Rough figures, taken from calculations and perturbed at random.

The approximate HSE06 (VASP, unrelaxed, k points: 2) result for the E_seg (bulk → site) of P for Si in the film (site 2, with 2 Ti and 4 Si as neighbours) at a contact of amorphous Ti0.50Si0.50 on Si, sample 8 is -0.3 eV.
In the approximate HSE06 description of phosphorus substituting for silicon paired with fluorine substituting for oxygen in tetragonal hafnium(IV) silicate (I4_1/amd), the metastable (+1/0) donor level below the conduction band is about 4.24 eV.
Q: What is the approximate HSE06 binding energy for neutral pair from neutral constituents (positive if bound) for silicon substituting for hafnium paired with magnesium substituting for hafnium in monoclinic ordered Hf0.5Zr0.5O2 (Pc, alloy with ordered site occupancy) (remark: the host may rearrange around Mg_Hf–Si_Hf(0); the host may rearrange around Mg_Hf(0))? A: about 2.1 eV.
The table lists the approximate r2SCAN interface segregation energy E_seg with respect to bulk Si for Na as an interstitial at the interface of Si0.5Ge0.5 on Si(110) (0.6×10¹⁴ per cm²) (remark: the alloy is an ordered stand-in) as about -0.32 eV.
The approximate HSE06 functional places the metastable (−2/−3) triple acceptor level below the conduction band for silicon substituting for hafnium paired with gallium substituting for hafnium in monoclinic ordered Hf0.5Zr0.5O2 (Pc, alloy with ordered site occupancy) (remark: some electrons of Ga_Hf–Si_Hf(-3) may be the host's own) at 0.38 eV.
The approximate r2SCAN+rVV10 with HSE06 band edges conduction band step from Mo0.25W0.75Te2 to WS2 for WS2 on Mo0.25W0.75Te2 is about -0.4 eV.
With exchange and correlation described by approximate HSE06, the E_seg (relative to bulk AlN) for Al- or Ga-site Sc at the AlN-on-GaN(0001) interface (areal density 2.85 × 10¹⁴ cm⁻²) is about 0.1 eV.
When migration of the phosphorus interstitial in monoclinic aluminium oxide (C2/m, θ-phase, charge state +5) (remark: r2SCAN's barrier changed by +0.41 eV from the smaller supercell to the larger, so it may not be converged in the cell's size; In r2SCAN a form with the displaced host atom further from the guest, or the host further rearranged, lies up to 0.6 eV below the lowest compact form) is treated with approximate r2SCAN, the migration barrier ΔE_m in all three dimensions (upper limit) is 3.78 eV.
With approximate r2SCAN+rVV10 with HSE06 band edges, the conduction band step from Ba2OTe to SrMg2N2 for a film of trigonal SrMg2N2(10-11) on tetragonal Ba2OTe(001) is about 1.69 eV.
Property: binding energy for neutral pair from neutral constituents (positive if bound); system: hydrogen at an interstitial site paired with a substitutional nitrogen atom in diamond (carbon); approximate HSE06 value: about 3.93 eV.
[approximate r2SCAN] The E_seg (relative to bulk Si0.5Ge0.5) for Si0.5Ge0.5 on Ge(001) with a substitutional Bi impurity (Ge or Si site) at the interface (areal density 0.78 × 10¹⁴ cm⁻²) (remark: the alloy is an ordered stand-in) is about 0.0 eV.
